# ML estimates for known or invented materials (not calculations)

Pa-3 PdAs2(100) on I41/amd NbBO4(110) by ML-r2SCAN+rVV10 with HSE06 band edges (remark: this method failed a lab check) -> electron barrier 0.62 eV
Ba3NiO4 (space group R-3, rhombohedral) by ML-r2SCAN, with HSE06's ε∞ -> static permittivity 22.9
Li5Fe4Ag15S16 (space group Pm, monoclinic) by ML-r²SCAN -> energy of formation -0.48 eV/atom
Rb2NbSbO6 (space group Fm-3m) by ML-r²SCAN -> electronic permittivity by r2SCAN 4.75